Machine-learning estimates, not calculations

Crystal  Theory  Remark  Work of separation [J/m²]
beryllium sulfide (110) with a zinc telluride (110) overlayer  estimated r²SCAN+rVV10  -  0.17
niobium phosphide (001) with a PdHg(101) overlayer  estimated r²SCAN+rVV10  -  3.18
thorium diselenide (101) with a niobium diboride (10-11) overlayer  estimated r²SCAN+rVV10  this method failed a lab check: work of separation  0.94
titanium dioxide (101) (I4_1/amd) with a Fe3Al2Si4(010) overlayer  estimated r²SCAN+rVV10  this method failed a lab check: work of separation  2
indium monoselenide (0001) (P6_3/mmc) with a MgAg(111) overlayer  estimated r²SCAN+rVV10  this method failed a lab check: work of separation  0.56
Ti3InN(111) with a ruthenium(0001) overlayer  estimated r²SCAN+rVV10  -  5.01
ruthenium(0001) with a sodium(100) overlayer  estimated r²SCAN+rVV10  -  1.49
trivanadium silicide (100) with an YPt3(100) overlayer  estimated r²SCAN+rVV10  -  5.31